compound; symmetry; case; method; volumetric heat capacity at constant volume [MJ/(m³ K)]
SrHfWO6; #163; evaluated at temperature T = 300 K; ML-r2SCAN; 2.18
Sr3Zr3Zn2Mo4O23; #40; evaluated at temperature T = 300 K; ML-r2SCAN; 2.21
Sr18Pd3Se10S5; #164; evaluated at temperature T = 300 K; ML-r2SCAN+rVV10; 1.37
Sr2Zn7RhF21; Pnma; at 300 K; ML-r2SCAN; 2.89
MgZnSe2; P-4m2; at 300 K; ML-r2SCAN; 1.58
CaSnOTe; #62; evaluated at temperature T = 300 K; ML-r2SCAN+rVV10; 1.60
Li2Cu3P4O12F4; #14; evaluated at temperature T = 300 K; ML-r2SCAN; 2.40
Rb4Cd2Si3O10; #15; evaluated at temperature T = 300 K; ML-r2SCAN; 1.85
Mg4Se3S; #31; evaluated at temperature T = 300 K; ML-r2SCAN+rVV10; 1.49
MgCd3GaAsS4; P-1; at 300 K; ML-r2SCAN+rVV10; 1.59
Zn3ScAlO6; #160; evaluated at temperature T = 300 K; ML-r2SCAN; 2.81
Cu5V2O8; P21/c; at 300 K; ML-r2SCAN+U; 2.63
InPTe3; #148; evaluated at temperature T = 300 K; ML-r2SCAN+rVV10; 1.24
digallium trisulfide; #162; evaluated at temperature T = 300 K; ML-r2SCAN; 1.83
Sr2SnOF6; Cc; at 300 K; ML-r2SCAN; 2.44
BaGa2Te2Se2; #66; evaluated at temperature T = 300 K; ML-r2SCAN+rVV10; 1.23
EuCdFe5O10; #164; evaluated at temperature T = 300 K; ML-r2SCAN; 2.80
BaCoS2; #11; evaluated at temperature T = 300 K; ML-r2SCAN; 1.64
Ta2W7O26; #167; evaluated at temperature T = 300 K; ML-r2SCAN; 1.96
RbCaDySe3; #11; evaluated at temperature T = 300 K; ML-r2SCAN; 1.31
La4Zr3Te4S8; #2; evaluated at temperature T = 300 K; ML-r2SCAN; 1.40
LaCoInO5; Pbam; at 300 K; ML-r2SCAN+U; 2.59
V3Zn8P9N24O2; #3; evaluated at temperature T = 300 K; ML-r2SCAN; 2.36
CeCuS2; P21/c; at 300 K; ML-r2SCAN; 1.93
Sr6Rh5O15; R32; at 300 K; ML-r2SCAN; 2.46
SrW2S6; C2/m; at 300 K; ML-r2SCAN+U; 1.54
MgAl2SnN4; I-42m; at 300 K; ML-r2SCAN; 2.30
Tc2Sc2O7; #227; evaluated at temperature T = 300 K; ML-r2SCAN+U; 2.83
Sr6V2CuSn3O18; C2/c; at 300 K; ML-r2SCAN+U; 2.67
Tl3BeF5; I4/mcm; at 300 K; ML-r2SCAN; 2.13
GaSe2; P1; at 300 K; ML-r2SCAN+rVV10; 1.56
SrYO(BO3); #62; evaluated at temperature T = 300 K; ML-r2SCAN; 2.18